amorphous SiO2/HfO2 with an oxide layer of 50% Ac and 50% Yb, at 3.6×10¹⁴ cations/cm²; ML-r2SCAN meta-GGA (remark: a learned potential made the glass; this method failed a lab check; the HfO2 is largely crystalline); Vth change: -0.468 V
amorphous SiO₂/HfO₂ with a mixed-oxide dipole layer (75% Mo, 25% Be); ML-r2SCAN meta-GGA (remark: a learned potential made the glass; this method failed a lab check; the HfO2 is largely crystalline); Vth change: -0.121 V
amorphous SiO₂/HfO₂ with a mixed-oxide dipole layer (75% La, 25% Ti); ML-r2SCAN meta-GGA (remark: a learned potential made the glass; this method failed a lab check; the HfO2 is largely crystalline); Vth change: -0.496 V
amorphous SiO₂/HfO₂ with a mixed-oxide dipole layer (50% Gd, 50% Lu); ML-r2SCAN meta-GGA (remark: a learned potential made the glass; this method failed a lab check; the HfO2 is largely crystalline); Vth change: -0.345 V
a-SiO₂/a-HfO₂ (Zr oxide layer, 3.6×10¹⁴ cations cm⁻²); ML-r2SCAN meta-GGA (remark: a learned potential made the glass; this method failed a lab check; the HfO2 is largely crystalline); Vth change: -0.091 V
amorphous SiO₂/HfO₂ with a mixed-oxide dipole layer (75% Sc, 25% Tc); ML-r2SCAN meta-GGA (remark: a learned potential made the glass; this method failed a lab check; the HfO2 is largely crystalline); Vth change: -0.215 V
amorphous SiO₂/HfO₂ with a mixed-oxide dipole layer (50% Eu, 50% Ge); ML-r2SCAN meta-GGA (remark: a learned potential made the glass; this method failed a lab check; the HfO2 is largely crystalline); Vth change: -0.279 V
amorphous SiO₂/HfO₂ with a mixed-oxide dipole layer (50% Na, 50% W); ML-r2SCAN meta-GGA (remark: a learned potential made the glass; this method failed a lab check; the HfO2 is largely crystalline); Vth change: -1.008 V